{"compound": "BaPd2O4", "space_group": "P21/m", "method": "ML-r²SCAN+rVV10", "bulk modulus K [GPa]": 96}
{"compound": "largely disordered Ti3Sc on top of HfSiO4", "method": "ML-r2SCAN meta-GGA", "remark": "a learned potential made the glass", "ideal work of separation with unrelaxed surfaces [J/m²]": 3.86}
{"compound": "ordered Ga0.75Al0.25N", "space_group": "Cm, monoclinic", "method": "ML-r2SCAN meta-GGA", "average linear thermal expansion coefficient at 300 K [×10⁻⁶ K⁻¹]": 3.6}
{"compound": "ScPS4", "space_group": "P21/c, monoclinic", "method": "ML-r²SCAN+rVV10", "rigidity modulus [GPa]": 12.6}
{"compound": "ordered Cd0.8Zn0.2Se", "space_group": "I-4, tetragonal", "method": "ML-HSEsol", "predicted energy gap [eV]": 1.64}
{"compound": "Ca2MgGa4Ge3", "space_group": "P-3m1, trigonal", "method": "ML-r2SCAN meta-GGA", "predicted energy gap [eV]": 0.00}
{"compound": "PtTe2 monolayer/Sb (0001) interface", "method": "ML-r²SCAN+rVV10", "work of separation without relaxation [J/m²]": 0.31}
{"compound": "Gd3NiAlO7", "space_group": "P63, hexagonal", "method": "ML-HSE06 hybrid DFT", "predicted energy gap [eV]": 4.73}